ML-r2SCAN with HSE06 band edges gives interstitial O (Oᵢ) in Mg₄P₆ON₁₂ [I4̄3m, #217] (remark: further charges may be stable) an acceptor ionization energy (0/-1) of 3.1 eV.
ML-r2SCAN with HSE06's shift gives amorphous C50Al50 oxide (remark: a learned potential made the glass; this method failed a lab check) an estimated Tauc-plot optical bandgap of 6.3 eV.